Surrogate-model predictions

sphalerite-type CdTe, F on Te's site next to interstitial K by ML-predicted HSE06 => binding energy for E_F pinned at the valence band's top -0.02 eV
beta-Si3N4 (P63/m), Y at a site normally held by Si in the first coordination shell of Ge substituting for Si by ML-estimated HSE06 (remark: shallow levels aren't counted) => ε(+1/0) above the valence band maximum 0.23 eV
zinc-blende AlAs, manganese replacing an aluminum atom next to strontium substituting for aluminum by ML-estimated HSE06 (remark: shallow levels aren't counted) => ε(+1/0) referenced to the valence band edge 0.26 eV
sapphire (Al2O3), Sn at a site normally held by Al and C occupying one O site side by side by ML-predicted HSE06 (remark: shallow levels aren't counted) => transition level above valence band (-1/-3) 7.14 eV